compound; symmetry; system; method; κ_lat without phonon-isotope scattering [W/m·K]
Ti₂OF₄; C2/c; temp. 300 K; ML-r2SCAN+U; 5.4